Surrogate-model predictions

- orthorhombic Ba3P4(100) with a cubic Ti3InN(100) overlayer: estimated r2SCAN+rVV10 (remark: this method failed a lab check: work of separation) ideal work of separation 2.55 J/m^2
- antifluorite-structured sodium oxide (110) covered by nickel(111): estimated r2SCAN+rVV10 (remark: this method failed a lab check: a work of adhesion's change between two substrates) ideal work of separation 1.3 J/m^2